formula	symmetry	case	functional	remark	result
amorphous Hf14.9Ta9.8Si7O68.3	-	-	ML-r2SCAN+rVV10	a learned potential made the glass	E 103 GPa
Mg4MnN4	P-1	(30-1) surface	ML-r²SCAN	-	IP 3.74 eV
InGa2As3	Cc	at 300 K	ML-r2SCAN+rVV10	-	monoisotopic lattice thermal conductivity 17.5 W/(m K)
amorphous Ge35As22Te26Se17	-	-	ML-r2SCAN+D3	a learned potential made the glass	E_form 0.03 eV/atom
Ba4AlSn3	Pmm2	-	ML-r²SCAN	-	plasma energy 1.61 eV
O2Sc2Sr	P4/mmm	-	ML-HSE	-	estimated band-gap energy 0.00 eV
V2Ga5 on GaAs(110)	-	-	ML-r²SCAN	-	interface energy E_int 1.10 J/m²
La3Mn2PoS7Sb	P21/m	(101)-oriented surface	ML-r2SCAN+rVV10	-	IP 4.79 eV
CeO10Sn4	I4/mmm	(105)-oriented surface	ML-r²SCAN	-	IP 7.23 eV
Mg3NiP8Si4	C2	-	ML-r²SCAN	-	optical permittivity ε_opt 10.4
BaNi3Si2	P63/mmc	(0001)-oriented surface	an ML model of the study of adsorption in HSE06 (starting from r2SCAN's structures)	-	H adsorption energy (HSE06) -0.59 eV
monolayer PtSe2 on Hf(0001)	-	-	ML-r2SCAN+rVV10 with HSE06 band edges	this method failed a lab check	barrier height ΦBn 1.34 eV
Ag3In9Sr	C2/m	neutral indium vacancy defect, indium-rich environment	ML-r²SCAN	-	energy of formation 0.12 eV
ordered Hf0.75Ti0.25MgO3	R3m	-	ML-HSE	-	static dielectric constant κ 17.8
La3Gd3Mg4Ru2	C2/m	(010) surface	ML-r²SCAN	-	surface energy 0.88 J/m²
BCuIn2	I-42d	(112)-oriented surface	ML-r²SCAN	-	surface energy 0.78 J/m²
BaSO3	P21/m	-	ML-HSE06, on the structure from r2SCAN+rVV10	-	ε∞ (HSE06) 2.98
Ca2NiWO6	P21/c	-	ML-r2SCAN+U and HSE06	-	static dielectric constant κ 18.2
MnS3Sr2	Pnma	-	ML-r2SCAN+rVV10	-	shear modulus of elasticity 30.6 GPa
AlCo2Cu3	R-3m	(02-21)-oriented surface	ML-r²SCAN	-	surface energy 1.96 J/m²
Cu(100)/1L-α-In2Se3 (octahedral In down) contact	-	-	ML-r2SCAN+rVV10 with HSE06 band edges	this method failed a lab check	barrier height ΦBn -0.44 eV
LiF(100) [Fm-3m] deposited on ZrSiO4(100) [I41/amd]	-	-	ML-r2SCAN+rVV10 with HSE06 band edges	-	valence band offset (film relative to the substrate) -1.80 eV
amorphous Ge21Te35Se44	-	-	ML-r²SCAN	a learned potential made the glass	static relative permittivity 14.0
Au2Al2Se3S	C2	(10-1) surface, from the bulk band edges	ML-r2SCAN+rVV10	-	IP 6.21 eV
Ca2O10Si2SnTi	P-1	antimony-on-oxygen substitution	ML-HSE	further charges may be stable	(0/-) acceptor level above the valence band 3.73 eV
Bi2Se6Sn3	Pnma	-	ML-HSE	-	ΔHf -0.39 eV/atom
interface between Ni(111) and Mo-ended CuAl2-structured Mo2B(001)	-	-	ML-r2SCAN+rVV10	this method failed a lab check	interface separation energy 5.18 J/m²
Cs2CoCl4	R-3c	-	ML-r2SCAN+U+rVV10	-	hole effective mass mp* 10.0 m_0
SrHfO3(010) [Pnma] deposited on InGaAs2(100) [P-4m2] [zincblende (110)]	-	-	ML-r2SCAN+rVV10 with HSE06 band edges	-	valence band offset (film relative to the substrate) -2.97 eV
AgS4ScZr	Imma	-	ML-r2SCAN+D4	-	κL (avg., isotopically pure, 300 K, r2SCAN-BTE) 2.45 W/(m K)
copper (Cu)	Fm-3m	isolated Ga solute atom	ML-r²SCAN	-	solution energy relative to the elemental solute -0.45 eV
P3121 Te(10-10) on P21/c LaVO4(010), fit 3	-	-	ML-r2SCAN+rVV10 with HSE06 band edges	-	valence band offset (film relative to the substrate) 3.47 eV